Estimated by a model fitted to DFT

{"formula": "NiSi (001)/As (0001) interface", "xc": "ML-estimated r2SCAN+rVV10", "work of separation [J/m²]": 1.38}
{"formula": "Pm-3m LaZn(110) on Pm-3m VRh3(111)", "xc": "ML-estimated r2SCAN+rVV10", "work of separation [J/m²]": 3.47}
{"formula": "Pm-3n Nb3Ge(110) on I-4 Ti3Ge(110)", "xc": "ML-estimated r2SCAN+rVV10", "work of separation [J/m²]": 3.96}
{"formula": "corundum-type Ga2O3 (11−20)/Ta (110) interface", "xc": "ML-estimated r2SCAN+rVV10", "remark": "this method failed a lab check: a work of adhesion's change between two substrates", "work of separation [J/m²]": 3.61}
{"formula": "RbLuO2 (10-14)/trigonal SiO2 (01-11) interface", "xc": "ML-estimated r2SCAN+rVV10", "work of separation [J/m²]": 0.93}
{"formula": "TiAl3 (112)/PdGa (110) interface", "xc": "ML-estimated r2SCAN+rVV10", "work of separation [J/m²]": 2.92}
{"formula": "Sc3InN (110)/MoSi2 (001) interface", "xc": "ML-estimated r2SCAN+rVV10", "work of separation [J/m²]": 2.76}
{"formula": "MnGa (001)/ZnSiAs2 (100) interface", "xc": "ML-estimated r2SCAN+rVV10", "remark": "this method failed a lab check: work of separation", "work of separation [J/m²]": 2.17}
{"formula": "LaZn5 (10-10)/SrMoO4 (101) interface", "xc": "ML-estimated r2SCAN+rVV10", "remark": "this method failed a lab check: work of separation", "work of separation [J/m²]": 0.92}
{"formula": "ZnSiAs2 (100)/CaHCl (001) interface", "xc": "ML-estimated r2SCAN+rVV10", "work of separation [J/m²]": 0.29}
{"formula": "BaSnO3 (110)/RbDyS2 (10-14) interface", "xc": "ML-estimated r2SCAN+rVV10", "work of separation [J/m²]": 0.96}
{"formula": "Ni3C (01-12)/MgAl2C2 (10-11) interface", "xc": "ML-estimated r2SCAN+rVV10", "remark": "this method failed a lab check: work of separation", "work of separation [J/m²]": 3.27}
{"formula": "Cu3VS4 (100)/Ag2O3 (010) interface", "xc": "ML-estimated r2SCAN+rVV10", "work of separation [J/m²]": 1.62}
{"formula": "P6/mmm YCo5(0001) on R-3c Ti2O3(01-12)", "xc": "ML-estimated r2SCAN+rVV10", "work of separation [J/m²]": 2.38}
{"formula": "P63/mmc Cr2AlC(0001) on I4/mmm K2HgO2(110)", "xc": "ML-estimated r2SCAN+rVV10", "remark": "this method failed a lab check: work of separation", "work of separation [J/m²]": 2.58}
{"formula": "R-3m CuRhO2(01-12) on I41/amd ThCl4(001)", "xc": "ML-estimated r2SCAN+rVV10", "work of separation [J/m²]": 0.97}
{"formula": "Fm-3m LiI(111) on P21/c Bi2O3(10-1)", "xc": "ML-estimated r2SCAN+rVV10", "work of separation [J/m²]": 0.59}
{"formula": "NiMnSb (111)/Ru7B3 (0001) interface", "xc": "ML-estimated r2SCAN+rVV10", "work of separation [J/m²]": 4.43}
{"formula": "Pm-3m YAg(100) on R-3c Ga2O3(01-12)", "xc": "ML-estimated r2SCAN+rVV10", "remark": "this method failed a lab check: work of separation", "work of separation [J/m²]": 3.47}
{"formula": "ScSe (100)/ilmenite-type CaSnO3 (0001) interface", "xc": "ML-estimated r2SCAN+rVV10", "remark": "this method failed a lab check: work of separation", "work of separation [J/m²]": 0.76}
{"formula": "MoP2 (010)/CuS (0001) interface", "xc": "ML-estimated r2SCAN+rVV10", "work of separation [J/m²]": 1.18}
{"formula": "RbNdS2 (10-14)/NaCl (100) interface", "xc": "ML-estimated r2SCAN+rVV10", "work of separation [J/m²]": 0.38}
{"formula": "P4/mmm BaNb4O6(100) on I4/mmm In(110)", "xc": "ML-estimated r2SCAN+rVV10", "work of separation [J/m²]": 1.56}
{"formula": "ZnSe (110)/SiO2 (100) [P4_12_12] interface", "xc": "ML-estimated r2SCAN+rVV10", "work of separation [J/m²]": 1.3}
{"formula": "P42/mnm ZnF2(101) on Pnma NdRhO3(011)", "xc": "ML-estimated r2SCAN+rVV10", "work of separation [J/m²]": 1.62}
{"formula": "LaPd3 (111)/ZrTe3 (001) interface", "xc": "ML-estimated r2SCAN+rVV10", "work of separation [J/m²]": 1.35}
{"formula": "NbAs (101)/Sr2PdO3 (001) interface", "xc": "ML-estimated r2SCAN+rVV10", "remark": "this method failed a lab check: work of separation", "work of separation [J/m²]": 0.78}
{"formula": "Mo3Si (110)/Sr3GeO (010) interface", "xc": "ML-estimated r2SCAN+rVV10", "remark": "this method failed a lab check: work of separation", "work of separation [J/m²]": 1.84}
{"formula": "VIr3 (110)/PtSi (100) interface", "xc": "ML-estimated r2SCAN+rVV10", "work of separation [J/m²]": 4.57}
{"formula": "ZrS3 (001)/tetragonal HfO2 (001) interface", "xc": "ML-estimated r2SCAN+rVV10", "work of separation [J/m²]": 0.33}
{"formula": "NbN (110)/In (101) interface", "xc": "ML-estimated r2SCAN+rVV10", "remark": "this method has passed no lab check, and failed one on pairs that react", "work of separation [J/m²]": 2.09}
{"formula": "Fdd2 PdF4(110) on R-3m CdCl2(0001)", "xc": "ML-estimated r2SCAN+rVV10", "work of separation [J/m²]": 0.23}